{"compound": "titanium(0001)–monolayer platinum ditelluride interface", "method": "ML-r2SCAN+rVV10 with HSE06 band edges", "remark": "this method failed a lab check", "n-type barrier height [eV]": 1.06}
{"compound": "vanadium disulfide–monolayer molybdenum disulfide interface", "method": "ML-r2SCAN+rVV10 with HSE06 band edges", "remark": "this method failed a lab check", "n-type barrier height [eV]": 1.34}
{"compound": "molybdenum(110)–monolayer molybdenum disulfide interface", "method": "ML-r2SCAN+rVV10 with HSE06 band edges", "remark": "this method failed a lab check", "n-type barrier height [eV]": 0.75}
{"compound": "Ti3C2Cl2–monolayer titanium trisulfide interface", "method": "ML-r2SCAN+rVV10 with HSE06 band edges", "remark": "this method failed a lab check", "n-type barrier height [eV]": 0.30}
{"compound": "monolayer InSe on Ti3C2Cl2", "method": "ML-r2SCAN+rVV10 with HSE06 band edges", "remark": "this method failed a lab check", "n-type barrier height [eV]": 0.56}
{"compound": "gold(110)–monolayer zirconium disulfide interface", "method": "ML-r2SCAN+rVV10 with HSE06 band edges", "remark": "this method failed a lab check", "n-type barrier height [eV]": 0.33}
{"compound": "ruthenium(10-10)–monolayer platinum diselenide interface", "method": "ML-r2SCAN+rVV10 with HSE06 band edges", "remark": "this method failed a lab check", "n-type barrier height [eV]": 1.32}
{"compound": "vanadium ditelluride–monolayer bismuth oxyiodide interface", "method": "ML-r2SCAN+rVV10 with HSE06 band edges", "remark": "this method failed a lab check", "n-type barrier height [eV]": 0.05}
{"compound": "monolayer GaTe on RuAl(110)", "method": "ML-r2SCAN+rVV10 with HSE06 band edges", "remark": "this method failed a lab check", "n-type barrier height [eV]": 0.79}
{"compound": "monolayer PtS2 on AuIn2(111)", "method": "ML-r2SCAN+rVV10 with HSE06 band edges", "remark": "this method failed a lab check", "n-type barrier height [eV]": 0.81}
{"compound": "cadmium(10-10)–monolayer MoSSe (Se side down) interface", "method": "ML-r2SCAN+rVV10 with HSE06 band edges", "remark": "this method failed a lab check", "n-type barrier height [eV]": 0.68}
{"compound": "monolayer MoSi2N4 on Hf(0001)", "method": "ML-r2SCAN+rVV10 with HSE06 band edges", "remark": "this method failed a lab check", "n-type barrier height [eV]": 0.14}
{"compound": "tantalum disulfide–monolayer tin monosulfide interface", "method": "ML-r2SCAN+rVV10 with HSE06 band edges", "remark": "this method failed a lab check", "n-type barrier height [eV]": 1.91}
{"compound": "zirconium ditelluride–monolayer bismuth selenide interface", "method": "ML-r2SCAN+rVV10 with HSE06 band edges", "remark": "this method failed a lab check", "n-type barrier height [eV]": -0.36}
{"compound": "silver(111)–monolayer bismuth oxyiodide interface", "method": "ML-r2SCAN+rVV10 with HSE06 band edges", "remark": "this method failed a lab check", "n-type barrier height [eV]": -0.57}
{"compound": "yttrium(0001)–monolayer bismuth telluride interface", "method": "ML-r2SCAN+rVV10 with HSE06 band edges", "remark": "this method failed a lab check", "n-type barrier height [eV]": -0.68}